Estimated by a model fitted to DFT

surrogate DFT (r2SCAN) gives F migration by the vacancy mechanism in SiC (P63mc) (4H, on C's site, paired with a vacancy of C, charge +1) a migration barrier of 3.77 eV.

surrogate hybrid DFT (HSE06) predicts that diffusion of the F_As-V_As complex in zinc-blende gallium arsenide (#216) (charge state -1) has a migration barrier of 2.52 eV.

surrogate DFT (r2SCAN) gives B migration by the interstitial mechanism in GeO2 (P42/mnm) (rutile, charge -1) a migration barrier of 1.68 eV.

ML-DFT (r2SCAN) gives diffusion of the Ni_Ga-V_Ga complex in wurtzite gallium nitride (#186) (charge state -2) a migration barrier of 2.48 eV.

ML-predicted DFT (r2SCAN) gives Sn migration by the interstitial mechanism in Cu2O (Pn-3m) (cuprite, charge +4) a migration barrier of 0.97 eV.

ML-predicted DFT (r2SCAN) predicts that Pd interstitial migration in rhombohedral yttrium oxyfluoride (#166) (charge state +2) has a migration barrier of 1.95 eV.

ML-predicted DFT (r2SCAN) gives Ti interstitial migration in wurtzite zinc oxide (#186) (charge state +4) a migration barrier of 1.5 eV.

ML-hybrid DFT (HSE06) predicts that B interstitial migration in zinc-blende gallium antimonide (#216) (charge state -1) has a migration barrier of 0.8 eV.

surrogate DFT (r2SCAN) predicts that Fe migration by the interstitial mechanism in Ge (Fd-3m) (diamond-cubic, charge +2) has a migration barrier of 0.49 eV.

ML-predicted hybrid DFT (HSE06) predicts that Ru interstitial migration in tetragonal zirconium dioxide (#137) (charge state +4) has a migration barrier of 2.52 eV.

surrogate DFT (r2SCAN) gives F interstitial migration in fcc silver (#225) a migration barrier of 0.3 eV.

ML-predicted DFT (r2SCAN) predicts that P interstitial migration in bixbyite yttria (#206) (charge state -1) has a migration barrier of 1.39 eV.

estimated DFT (r2SCAN) predicts that Cr migration by the interstitial mechanism in SiGe (F-43m) (ordered zinc-blende, charge -1) has a migration barrier of 0.76 eV.

estimated DFT (r2SCAN) predicts that N migration by the interstitial mechanism in GaP (F-43m) (zinc-blende, charge -1) has a migration barrier of 1.47 eV.

ML-estimated DFT (r2SCAN) gives Ca migration by the interstitial mechanism in WS2 (P63/mmc) (bulk 2H, charge +2) a migration barrier of 1.4 eV.

surrogate DFT (r2SCAN) gives Sb interstitial migration in diamond-cubic silicon (#227) (charge state 0) a migration barrier of 0.81 eV.